Neural-network predictions for materials that may not exist:

With ML-DFT-r2SCAN, we obtain for the dilute limit of Ca doping in Ir (space group Fm-3m, #225) a solution enthalpy referenced to the pure solute element of 0.84 eV.